Surrogate-model predictions

ML-predicted HSE06 predicts that an aluminum vacancy beside nickel replacing an aluminum atom in wurtzite AlN has a binding energy when E_F lies at the valence band's top of 0.17 eV.
surrogate HSE06 gives gallium replacing a tin atom next to magnesium at a tin site in rutile SnO2 a pair binding energy at total charge -3 of -0.73 eV.
estimated HSE06 predicts that a complex of B replacing a Si atom and K in place of one Si atom in alpha-quartz SiO2 (P3221) has a pair binding energy at total charge -4 of -1.37 eV.
surrogate HSE06 gives the Sn_Ga-Ti_Ga complex in zinc-blende GaAs a neutral-state association energy of 0.01 eV.
ML-HSE06 gives migration of interstitial cadmium in SiGe (F-43m) (ordered zinc-blende, charge 0) a kinetic barrier to long-range diffusion of 1.1 eV.
estimated HSE06 predicts that a nearest-neighbor pair of an O interstitial and an extra, interstitial Cr atom in Si-I has a binding energy for E_F pinned at the conduction band's bottom of 0.55 eV.
ML-predicted HSE06 predicts that Ge on Mg's site next to interstitial Cr in periclase (MgO) has a stabilization energy of the pair in Ge_Mg(-1) + Cr_i(0) → Ge_Mg–Cr_i(-1) of 1.6 eV.
estimated HSE06 predicts that Re in interstitial configuration in the +4 charge state in monoclinic ZrO2 has a hopping barrier for long-range diffusion of 2.65 eV.
ML-estimated HSE06 predicts that a complex of phosphorus on the carbon site and interstitial lithium in diamond has a fixed-charge binding energy (q = 0) of 2.61 eV.
ML-HSE06 gives a complex of a single Ti atom replacing Ga and substitutional Be on the Ga site at nearest-neighbour separation in wurtzite GaN (P63mc) a Fermi-level-dependent binding energy at mid-gap of 0.58 eV.
surrogate HSE06 predicts that one W atom in place of a host Ca atom immediately neighbouring Zn occupying one Ca site in CaF2 (Fm-3m) has a binding energy (positive if they attract) (W_Ca(0) + Zn_Ca(-2) → W_Ca–Zn_Ca(-2)) of 1.13 eV.
surrogate HSE06 predicts that the first-neighbour pair formed by substitutional Nb on the Ge site and N on the O sublattice in argutite (GeO2) has a binding energy (positive if they attract) (N_O(-1) + Nb_Ge(+1) → N_O–Nb_Ge(0)) of 0.71 eV.
ML-predicted HSE06 gives a nearest-neighbor pair of a Na interstitial and Ga in place of one Al atom in theta-Al2O3 a binding energy for E_F pinned at mid-gap of 0.04 eV.
ML-HSE06 gives Al on the Ti sublattice next to one Mg atom in place of a host Ti atom in tetragonal SrTiO3 (remark: shallow levels aren't counted) an energy of the 0/-1 transition above the valence band top of 0.6 eV.
ML-predicted HSE06 predicts that a complex of a single As atom replacing Cu and an extra Co atom between lattice sites at nearest-neighbour separation in Cu2O (Pn-3m) (remark: shallow levels aren't counted) has a E(0/-1) − E_VBM of 1.93 eV.
ML-estimated HSE06 predicts that substitutional S on the O sublattice paired with a H atom at an interstitial site in o-HfO2 (Pca21) has a pair binding energy (S_O(+6) + H_i(+1) → S_O–H_i(+7)) of -0.67 eV.
estimated HSE06 gives the Bi_Ge-O_i complex in germanium a binding energy (Fermi level at the conduction band's bottom) of 0.01 eV.
estimated HSE06 gives a complex of an I atom occupying an O site and N in place of one O atom in bixbyite In2O3 an energy gain upon I_O(+1) + N_O(+3) → I_O–N_O(+4) of -0.77 eV.
ML-HSE06 gives Y occupying one Zr site next to the O_i defect in HfZrO4 (Pc) (an ordered alloy) a pair binding energy at total charge -1 of 0.27 eV.
ML-predicted HSE06 predicts that Mg substituting for In next to Nb at a Zn site in crystalline InGaZnO4, with Ga and Zn ordered in rows has a binding energy of the complex formed via Mg_In(-1) + Nb_Zn(+1) → Mg_In–Nb_Zn(0) of 0.36 eV.
ML-predicted HSE06 gives a nearest-neighbor pair of a vacant sulfur site and silicon substituting for tungsten in 2H-WS2 (P63/mmc) (remark: shallow levels aren't counted) a ε(-1/-2) − E_V of 0.87 eV.
ML-predicted HSE06 gives the +2 state of Cr in interstitial configuration in litharge-type SnO a kinetic barrier to long-range diffusion of 0.76 eV.
ML-predicted HSE06 predicts that Au migration by the interstitial mechanism in HfSiO4 (I41/amd) (zircon-type, charge +3) has a kinetic barrier to long-range diffusion of 1 eV.
ML-predicted HSE06 gives the W-on-La substitution and Li at an interstitial site on neighbouring sites in hexagonal La2O3 a binding energy for W_La(-3) + Li_i(0) → W_La–Li_i(-3) of 1.15 eV.